Rough figures, taken from calculations and perturbed at random

We ran approximate HSE06 on He$_{\mathrm{i}}$ diffusion in germanium (net charge 0) and found that its E$_{m}$ (3D) is 0.39 eV.
We ran approximate r2SCAN on Sn$_{\mathrm{i}}$ diffusion in hafnium(IV) oxide (space group P2$_{1}$/c) (monoclinic, net charge +4) and found that its migration barrier in the ($\bar{1}$ 0 2) plane is 2.59 eV.